# Output of a DFT surrogate for real and hypothetical materials

Crystal & Symmetry & Case & Functional & Remark & Result \\
\hline
amorphous S-Si-Sb (25 at.% Si and 5 at.% Sb, balance S) & - & - & an ML model of a learned potential & - & mass density 1.90 g/cm^3 \\
Zn5In5Pt2 & P3m1 & - & ML-r²SCAN, quasi-harmonic to first order & - & average linear CTE at 300 K (r2SCAN) 17.1 ppm/°C \\
amorphous S-Ge-Te-Si (40 at.% Ge, 11 at.% Te and 4 at.% Si, balance S) & - & - & ML-r²SCAN+rVV10 & a learned potential made the glass & Young's modulus 26.5 GPa \\
ordered W0.5Mo0.5S2 & P-3m1 & point defect Nb_W, under the most favorable growth conditions for the defect & ML-r²SCAN+rVV10 with HSE06 band edges & further charges may be stable & defect formation energy E^f for a mid-gap Fermi level -0.42 eV \\
trirutile MgTa2O6(100) grown on hexagonal ZnO(11-20) & - & - & ML-r²SCAN+rVV10 with HSE06 band edges & - & valence band offset (MgTa2O6 relative to ZnO) -0.46 eV \\
BaOsIrP2 & I-4m2 & - & ML-DFT-r2SCAN & - & plasma energy ħω_p 3.65 eV \\
V2Te4O13 & P-1 & - & ML-DFT-r2SCAN & - & B0 35.4 GPa \\
La2Ni3 on c-BN(110) & - & - & ML-DFT-r2SCAN & - & interface energy per unit area 2.80 J m⁻² \\
LaHfIn6 & P4/mmm & - & ML-DFT-r2SCAN & - & electrical resistivity at 300 K 19.7 uOhm cm \\
Ag2TeSe2S & Cmc21 & - & ML-r²SCAN+rVV10 & - & hole effective mass 1.40 m₀ \\
film of Au(001) on rutile-type GeO2(110) & - & - & ML-r²SCAN+rVV10 & this method failed a lab check & interfacial cleavage energy 0.89 J m⁻² \\
Fr2LiInCl6 & Fm-3m & (111) surface plane & ML-DFT-r2SCAN & - & E_vac − E_VBM 6.49 eV \\